These calculated values have been blurred a little, so none is exact.

Based on approximate DFT-HSE06, the pairing energy for neutral defects (positive if bound) for a substitutional gallium dopant paired with interstitial iron in diamond cubic Si (Fd-3m) is estimated at 1.3 eV.
Checked the approximate DFT-HSE06 pairing energy for neutral defects (positive if bound) for chlorine incorporated on the oxygen sublattice paired with silicon incorporated on the gallium sublattice in β-Ga2O3 and got about -1.04 eV.
For the pairing energy for neutral defects (positive if bound) for lithium incorporated on the gallium sublattice paired with interstitial hydrogen in hexagonal GaN, the approximate DFT-HSE06 value is 5.0 eV.
For reference, the approximate DFT-HSE06 pairing energy for neutral defects (positive if bound) for Sc on Ga's site next to Si on Ga's site in wurtzite GaN (P63mc) is about 0.0 eV.
Going by approximate DFT-HSE06, the pairing energy for neutral defects (positive if bound) for nitrogen incorporated on the oxygen sublattice paired with nitrogen incorporated on the oxygen sublattice in α-SnO should be about -0.74 eV.
Approximate DFT-HSE06 pairing energy for neutral defects (positive if bound) for titanium incorporated on the silicon sublattice paired with a nitrogen-site vacancy in β-Si3N4: 1.8 eV.
For reference, the approximate DFT-HSE06 pairing energy for neutral defects (positive if bound) for carbon incorporated on the sulfur sublattice paired with oxygen incorporated on the sulfur sublattice in 2H-MoS2 (remark: C_S–O_S(0) has its parts in two layers) is about 0.2 eV.
For Na on Mg's site next to Sc on Mg's site in MgO (Fm-3m), we find the approximate DFT-HSE06 pairing energy for neutral defects (positive if bound) to be 5.8 eV.
We consider Mg on B's site next to S on N's site in BN (F-43m), for which the approximate DFT-HSE06 pairing energy for neutral defects (positive if bound) is about 5.18 eV.
With the approximate DFT-HSE06 functional, the pairing energy for neutral defects (positive if bound) for tungsten incorporated on the indium sublattice paired with interstitial fluorine in indium gallium zinc oxide InGaZnO4 (P2/m, long-range-ordered alloy) (remark: F_i can rearrange into a lower defect) works out to about 2.5 eV.
The pairing energy for neutral defects (positive if bound) that approximate DFT-HSE06 assigns to B on Si's site next to Be on Si's site in 4H-SiC (P63mc) is 0.70 eV.
Within the approximate DFT-HSE06 approximation, the pairing energy for neutral defects (positive if bound) for titanium incorporated on the hafnium sublattice paired with interstitial lithium in m-HfO2 takes the value about 2.22 eV.
